Learned estimates of DFT results for possibly hypothetical materials:

formula & space group & method & result \\
\hline
Ta4Nb7 & P-1 & ML-DFT-r2SCAN & plasma energy ħω_p 6.52 eV \\
Co2Ni6Cu3 & R-3m & ML-r²SCAN, from the Fermi surface & mean free-carrier plasma frequency ω$_{pl}$ 6.35 eV \\
Ag$_{2}$PtPdBa$_{6}$ & #14 & ML-DFT-r2SCAN & plasma energy ħω_p 1.71 eV \\
BaCo2SiGe & P-1 & ML-DFT-r2SCAN & plasma energy ħω_p 2.29 eV \\
WZn$_{3}$O$_{5}$ & #26 & ML-DFT-r2SCAN & plasma energy ħω_p 1.69 eV \\
AuNiZr$_{3}$ & #11 & ML-DFT-r2SCAN & plasma energy ħω_p 2.45 eV \\
InPt$_{9}$Sb$_{2}$ & #123 & ML-DFT-r2SCAN & plasma energy ħω_p 2.61 eV \\
Ag$_{10}$Zn$_{3}$Al$_{3}$La$_{2}$Sr$_{2}$ & #99 & ML-DFT-r2SCAN & plasma energy ħω_p 4.35 eV \\
Ba$_{3}$Mg$_{3}$Co$_{2}$P$_{3}$Rh & #64 & ML-r²SCAN+rVV10 & plasma energy ħω_p 1.79 eV \\
W$_{5}$Pt$_{4}$Mo$_{4}$V$_{7}$Ta$_{6}$ & #115 & ML-DFT-r2SCAN & plasma energy ħω_p 3.18 eV \\
Y2GeB2Au3 & P4/mmm & ML-DFT-r2SCAN & plasma energy ħω_p 4.56 eV \\
AlScAuSn & F-43m & ML-DFT-r2SCAN & plasma energy ħω_p 5.55 eV \\
RuCoCr$_{6}$Nb$_{8}$ & #47 & ML-DFT-r2SCAN & ħω_p (r²SCAN) 4.48 eV \\
Li2In & P-3m1 & ML-DFT-r2SCAN & plasma energy ħω_p 5.54 eV \\
AuPd$_{8}$Ba$_{3}$ & #160 & ML-DFT-r2SCAN & plasma energy ħω_p 2.50 eV \\
In$_{5}$Ir$_{2}$Zn$_{4}$ & #10 & ML-DFT-r2SCAN & plasma energy ħω_p 4.70 eV \\
InPd$_{6}$Ba$_{2}$B & #225 & ML-DFT-r2SCAN & plasma energy ħω_p 3.28 eV \\
IrMo$_{3}$Cu$_{4}$Fe$_{4}$ & #6 & ML-DFT-r2SCAN & plasma energy ħω_p 2.74 eV \\
NaSnSb & Fmmm & ML-DFT-r2SCAN & plasma energy ħω_p 1.80 eV \\
Mg$_{6}$CaSi$_{4}$ & #187 & ML-DFT-r2SCAN & plasma energy ħω_p 2.40 eV \\
TcFe2Ni & Cmcm & ML-DFT-r2SCAN & plasma energy ħω_p 2.88 eV \\
Fe$_{4}$Ni$_{5}$Nb & #123 & ML-DFT-r2SCAN & plasma energy ħω_p 5.05 eV \\
Nb$_{2}$Ba$_{20}$Sb$_{3}$Te$_{10}$ & #160 & ML-DFT-r2SCAN & plasma energy ħω_p 0.60 eV \\
Fe15GaBi4 & P4/mmm & ML-DFT-r2SCAN & plasma energy ħω_p 3.78 eV \\